These calculated values have been blurred a little, so none is exact

Task: estimate the approximate HSE06 result for the nearest-neighbour pair of the P-on-Si substitution and a vacant N site in β-Si3N4 (remark: P_Si–v_N can rearrange into a lower defect).
Answer: binding energy of the complex formed via P_Si(-1) + v_N(-2) → P_Si–v_N(-3) 2.65 eV

Task: estimate the approximate HSE06 result for an extra H atom between lattice sites and the H_i defect on neighbouring sites in C (Fd-3m).
Answer: charge-neutral pair binding energy 2.88 eV

Task: estimate the approximate HSE06 result for the Sr_Hf-Ta_Hf complex in o-HfO2 (Pca21) (remark: Sr_Hf–Ta_Hf(-7) may not be converged; some electrons of Sr_Hf–Ta_Hf(-7) may be the host's own; some electrons of Ta_Hf(-5) may be the host's own; Ta_Hf(-5) may not be converged).
Answer: binding energy (positive if they attract) (Fermi level at the conduction band's bottom) -1.11 eV

Q: What does approximate HSE06 give for the Mg_Cu-V_O pair in cuprite Cu2O (remark: the host may rearrange around Mg_Cu(-1))?
A: The fixed-charge binding energy (q = -1) is 0.55 eV.